At the ML-DFT-r2SCAN level, CaMg2AsP (P4/mmm) shows a gap slope with pressure of -6 meV/GPa.
According to ML-r2SCAN+rVV10, CuTeH2SO6 (P212121) (300 K) has a median lifetime (heat carriers) of 6.6 ps.